Neural-network predictions for possibly hypothetical materials:

Mg2Zr2Sc3Al2Au4 (P-62m) was studied in ML-r²SCAN, where its ΔHf equals -0.63 eV per atom.

Within ML-HSE06 + SOC, Ga₀.₅In₀.₅As/AlAs, (001) orientation, at the in-plane lattice constant of InP (remark: this method failed a lab check) is found to have an Ec(AlAs) - Ec(In₀.₅Ga₀.₅As) of 0.59 eV.

Ag in dilute solid solution in cubic Ta (Im3̄m) was studied in ML-r²SCAN, where its enthalpy of solution from the pure element equals 1.00 eV.

Within ML-r2SCAN+rVV10, non-crystalline 49.7ZnO–28.7GeO₂–10.5In₂O₃–11HfO₂ (mol%) (remark: a learned potential made the glass) is found to have an energy of formation ΔEf of -1.94 eV per atom.